Surrogate-model predictions

crystal, symmetry, case, theory, energy barrier for diffusion (excluding formation) [eV]
ZrSiO4, I41/amd, "interstitial Te, q = +2, zircon-type", ML-r2SCAN, 0.61